A fitted model's guesses for possibly hypothetical materials (not calculations).

We ran ML-r²SCAN+U on CsFeCo2As4O10 (P1) (at 300 K) and found that its isotopically pure lattice thermal conductivity is 1.65 W/(m K).